Approximate values: calculated results with some random noise added.

For diffusion of interstitial Au in C (Fd-3m, No. 227, diamond-cubic, singly positive), the 3D migration energy barrier Em at the approximate HSE level of theory is about 4.86 eV.
Approximate r²SCAN complex binding energy for Mg_In[0] + Sn_In[+] → (Mg_In–Sn_In)[+] (positive = bound) for a Mg-on-In substitution adjacent to a Sn-on-In substitution in c-In₂O₃: 0.4 eV.
The approximate r²SCAN prediction for the solute-vacancy binding energy (positive = attractive) of the Zn–vacancy pair moving on the Pt sublattice in Pt (Fm-3m, No. 225, fcc) is about 0.0 eV.
Note on the H interstitial adjacent to the H interstitial in 4H-SiC (P6₃mc, No. 186): metastable (-/2-) level's depth below the conduction band minimum with approximate HSE is 1.59 eV.
Question: For vanadium migration by the vacancy mechanism in Mo (Im-3m, bcc, on Mo's site, paired with a vacancy of Mo), what is the solute-vacancy binding energy (positive = attractive) in approximate r²SCAN? Answer: -0.04 eV.
Result for InAs on (001) GaSb with Sc substitution for Ga at the interface (1.33×10¹⁴ per cm²), approximate r²SCAN level, shift in band alignment of InAs with respect to GaSb: about -0.04 eV.
Here the highest transition-state energy among solute hops for the Zn–vacancy pair moving on the Zr sublattice in ZrN (Fm-3m, No. 225, rock-salt) (remark: The lowest form has the vacancy as far from the guest as the definition allows, so they may repel, and be kept together only by the definition) is given by approximate r²SCAN as 0.44 eV.
The approximate r2SCAN+rVV10 with HSE06 band edges functional places the valence band discontinuity ΔEv (positive if higher in arsenene) for the 2D heterostructure BiBrTe/arsenene (remark: this method failed a lab check: barrier for holes) at 0.14 eV.
As for diffusion of interstitial B in MoS₂ (P6₃/mmc, No. 194, bulk 2H, singly positive), the (0 0 1) in-plane migration barrier with approximate r²SCAN comes out at about 0.32 eV.
The approximate HSE data give the complex binding energy for neutral defects (positive = bound) for a Cl-on-O substitution adjacent to a Zn vacancy in wurtzite ZnO (P6₃mc, No. 186) as about 3.48 eV.
Result for a Mg-on-Si substitution adjacent to a Ti-on-Si substitution in 4H-SiC, approximate HSE level, complex binding energy for neutral defects (positive = bound): 0.23 eV.
Approximate r²SCAN puts the metastable (3+/2+) level relative to the valence band maximum for a N-on-O substitution adjacent to a W-on-In substitution in bixbyite In₂O₃ (Ia-3, No. 206) at about -0.3 eV.
The approximate r²SCAN unrelaxed work of separation for the SiO₂/AlIr interface (remark: a learned potential made the glass) is about 1.22 J m-2.
Based on approximate r²SCAN, the metastable (2-/3-) level relative to the valence band maximum for a C-on-O substitution adjacent to a Ta-on-Hf substitution in HfZrO₄ (Pc, No. 7, an ordered alloy) is estimated at 4.12 eV.
For the Fm-3m HoTe (100)/P6₃/mmc C (0001) interface, the interfacial work of separation at the approximate r2SCAN+rVV10 level of theory is 0.5 J m-2.
If approximate PBE0 is used for a F-on-O substitution adjacent to a Si-on-Hf antisite defect in hafnon (HfSiO₄), the resulting (2+/+) level relative to the valence band maximum is about 0.19 eV.
The short answer is that the approximate r²SCAN energy at the Si site in bulk Si₀.₅Ge₀.₅ relative to the main interface site for As in place of Ge or Si at the interface of Si0.5Ge0.5 on Si(001) (1.69×10¹⁴ per cm²) (remark: the alloy is an ordered stand-in) is 0.11 eV.
System: the As-doped a-Ti₀.₅₀Si₀.₅₀/Si contact (wide sample 5, dopant on Si site 11 in the film, next to 4 Ti + 3 Si); functional: approximate HSE06 (VASP, unrelaxed, k points: 2); change in electron barrier height (ΔΦB,n): -0.05 eV.
